Estimates for ideal, clean interfaces

Calculations on the interface between CuZn(110) and TaB(101) with surrogate r2SCAN+rVV10 (remark: this method has passed no lab check, and failed one on pairs that react) yield a W$_{sep}$ of 3.34 J m-2. With surrogate r2SCAN+rVV10, we obtain for Fd-3m TiW(110) [bcc (110)] on Fm-3m Au(110) a W$_{sep}$ of 3.75 J m-2. With surrogate r2SCAN+rVV10, we obtain for the interface between W(110) and Sr-terminated SrMoO$_3$(001) (remark: this method has passed no lab check, and failed one on pairs that react) a W$_{sep}$ of 1.43 J m-2. Calculations on hexagonal Zr(0001) deposited on monoclinic Pt$_3$Si(110) with surrogate r2SCAN+rVV10 yield a W$_{sep}$ of 5.07 J m-2. Calculations on zinc-blende AlSb(110) deposited on stannite Cu$_2$CdSnTe$_4$(001) with surrogate r2SCAN+rVV10 yield a W$_{sep}$ of 0.39 J m-2. With surrogate r2SCAN+rVV10, we obtain for Im-3m Li(100) on P-3m1 TiTe2(0001) a W$_{sep}$ of 1.56 J m-2. With surrogate r2SCAN+rVV10, we obtain for orthorhombic Ta$_5$B$_6$(010) deposited on rhombohedral MoS$_2$(0001) (remark: this method failed a lab check: work of separation) a W$_{sep}$ of 0.47 J m-2. Calculations on CuAu(101) on Y2Si2O7(111) (thortveitite structure) with surrogate r2SCAN+rVV10 (remark: this method failed a lab check: a work of adhesion's change between two substrates) yield a W$_{sep}$ of 0.71 J m-2. Calculations on orthorhombic TiGe$_2$(010) deposited on tetragonal V$_8$N(100) with surrogate r2SCAN+rVV10 yield a W$_{sep}$ of 3.92 J m-2. Calculations on tetragonal Ba$_2$ZnN$_2$(110) deposited on cubic CdS(110) with surrogate r2SCAN+rVV10 yield a W$_{sep}$ of 0.9 J m-2. With surrogate r2SCAN+rVV10, we obtain for bcc Li(110) deposited on tetragonal CoSn$_2$(110) a W$_{sep}$ of 1.82 J m-2. With surrogate r2SCAN+rVV10, we obtain for Fm-3m Co2MnSi(110) on P4/mmm MnAl(001) a W$_{sep}$ of 3.96 J m-2.